{"formula": "ZrTi3C8O9", "sg": "Cm", "xc": "ML-r²SCAN", "C44 [GPa]": 22.6}
{"formula": "orthorhombic AlLiS3Sr", "sg": "No. 62", "xc": "ML-r²SCAN", "C44 [GPa]": 26.5}
{"formula": "Lu2HgO4", "sg": "Fd-3m", "xc": "ML-r²SCAN", "C44 [GPa]": 56.0}
{"formula": "monoclinic LuO6PtSr2", "sg": "No. 14", "xc": "ML-r²SCAN", "C44 [GPa]": 68.2}
{"formula": "cubic GaRh6Sb4", "sg": "No. 230", "xc": "ML-r²SCAN", "C44 [GPa]": 55.7}
{"formula": "orthorhombic Np2S3", "sg": "No. 62", "xc": "ML-r2SCAN+rVV10", "C44 [GPa]": 42.1}
{"formula": "cubic Bi12Pt4Sr", "sg": "No. 204", "xc": "ML-r2SCAN+rVV10", "C44 [GPa]": 10.6}
{"formula": "CaNi3Ge2", "sg": "I-42m", "xc": "ML-r²SCAN", "C44 [GPa]": 51.8}
{"formula": "orthorhombic RhTi2Y", "sg": "No. 63", "xc": "ML-r²SCAN", "C44 [GPa]": 32.5}
{"formula": "Sr3YPd3", "sg": "P-6m2", "xc": "ML-r²SCAN", "C44 [GPa]": 17.3}
{"formula": "tetragonal Ca4Pt5Y", "sg": "No. 123", "xc": "ML-r²SCAN", "C44 [GPa]": 36.9}
{"formula": "Ta6ZnSiB2", "sg": "P1", "xc": "ML-r²SCAN", "C44 [GPa]": 161.9}
{"formula": "orthorhombic Ca3CuO4", "sg": "No. 31", "xc": "ML-r²SCAN", "C44 [GPa]": 44.6}
{"formula": "C18H12N2NiS2", "sg": "P21/c", "xc": "ML-r2SCAN+rVV10", "C44 [GPa]": 8.3}
{"formula": "tetragonal Ga3Hf2Sn2Ti3Zn2", "sg": "No. 115", "xc": "ML-r²SCAN", "C44 [GPa]": 74.6}
{"formula": "tetragonal CuLiPS4", "sg": "No. 82", "xc": "ML-r²SCAN", "C44 [GPa]": 12.8}
{"formula": "rhombohedral F6MoTi", "sg": "No. 148", "xc": "ML-r2SCAN+U", "C44 [GPa]": 41.0}
{"formula": "monoclinic AsGaIn4Se2", "sg": "No. 10", "xc": "ML-r2SCAN+rVV10", "C44 [GPa]": 29.0}
{"formula": "orthorhombic MgMoO5", "sg": "No. 69", "xc": "ML-r2SCAN+U", "C44 [GPa]": 20.2}
{"formula": "tetragonal AlBaIn2Zn", "sg": "No. 119", "xc": "ML-r²SCAN", "C44 [GPa]": 33.0}
{"formula": "rhombohedral B4P4Zn", "sg": "No. 166", "xc": "ML-r2SCAN+rVV10", "C44 [GPa]": 40.6}
{"formula": "hexagonal GaNiS7Y3", "sg": "No. 173", "xc": "ML-r²SCAN", "C44 [GPa]": 41.4}
{"formula": "orthorhombic ordered Pd3Te0.5Se0.5", "sg": "No. 38", "xc": "ML-r²SCAN", "C44 [GPa]": 23.8}
{"formula": "tetragonal AgAl2Co2IrNb2", "sg": "No. 115", "xc": "ML-r²SCAN", "C44 [GPa]": 107.6}